At ambient conditions the ML-estimated bandgap of WBa2S5 [#62] is 1.99 eV.